Task: estimate the ML model of the study of adsorption in HSE06 (starting from r2SCAN's structures) result for the (10-11) surface plane of NbAuSe2 (space group P-3, no. 147).
Answer: ΔE_ads(H2O) at the HSE06 level -0.61 eV

Task: estimate the ML-RPBE result for the (001) surface plane of Hf2Ge3 (space group I4/mmm, no. 139).
Answer: OH adsorption energy using the revised PBE functional of Hammer, Hansen and Nørskov 0.08 eV